These calculated values have been blurred a little, so none is exact.

Evaluating the solute segregation energy ΔE_seg referenced to a bulk-like site in Ge for N in place of Ge or Si at the interface of Ge on Si(001) (1.69×10¹⁴ per cm²) (remark: another sort of site lies lower) with approximate r²SCAN gives -0.52 eV.
Question: For O as an interstitial at the interface of Si0.75Ge0.25 on Si(001) (1.69×10¹⁴ per cm²) (remark: the alloy is an ordered stand-in; a nearly equal site gives another shift), what is the ΔE_seg (Si₀.₇₅Ge₀.₂₅ bulk → interface) in approximate r²SCAN? Answer: about 0.04 eV.
The predicted solute segregation energy ΔE_seg referenced to a bulk-like site in Ge for the Si₀.₅Ge₀.₅/Ge(001) heterojunction with an interfacial Ge or Si atom replaced by Zn (1.55×10¹⁴ per cm²) (remark: the alloy is an ordered stand-in), using approximate HSE, is 0.07 eV.
For reference, the approximate HSE solute segregation energy ΔE_seg referenced to a bulk-like site in Si for the Si₀.₇₅Ge₀.₂₅/Si(110) heterostructure with an interfacial Ge or Si atom replaced by B (1.19×10¹⁴ per cm²) (remark: the alloy is an ordered stand-in) is about -0.16 eV.
Within approximate r²SCAN, the ΔE_seg (GaN bulk → interface) for Sn_Al or Sn_Ga at the AlN/GaN(0001) interface (2.85×10¹⁴ per cm²) comes to about 0.1 eV.
Next is Ge on (111) Si with Mg substitution for either Ge or Si at the interface (1.95×10¹⁴ per cm²), where approximate r²SCAN puts the solute segregation energy ΔE_seg referenced to a bulk-like site in Si at -0.95 eV.
The value we adopt for the approximate r²SCAN ΔE_seg (GaAs bulk → interface) of Cd_Ga or Cd_In at the In₀.₂₅Ga₀.₇₅As/GaAs(001) interface (1.56×10¹⁴ per cm²) is about -0.19 eV.
We consider Sb_As or Sb_P at the In₀.₅Ga₀.₅As/InP(001) interface (0.72×10¹⁴ per cm²), for which the approximate r²SCAN ΔE_seg (In₀.₅Ga₀.₅As bulk → interface) is 0.0 eV.
